Note: every value here is a machine-learned estimate of the named method's result; none was calculated or measured. Some random noise has been added.

ML-estimated r2SCAN predicts the segregation energy for the Ru interstitial at the interface of Li on SiGe (110) (remark: an idealized interface) to be -1.1 eV.
Going by ML-estimated r2SCAN, the segregation energy (best interface site versus semiconductor bulk, negative values favour pile-up) for Zn occupying one Si site at an interface site in the a-Ga₀.₇La₀.₃O₁.₅/Si (001) stack (remark: an idealized interface; a learned potential made the glass) should be -0.23 eV.
We consider a pair made of a substitutional S dopant and an Ag interstitial in Ge, for which the ML-estimated HSE06 Eb (neutral pair from neutral constituents, energy released on pairing) is 1.08 eV.
We consider the interface between NiAl (110) and Mo₂C (111) containing Cl at a coverage of 2/3 ML (remark: not checked against measurements), for which the ML-estimated r2SCAN work of separation (relaxed separated slabs minus the joined interface, per unit area, with the impurity on its preferred side) is 0.6 J m-2.
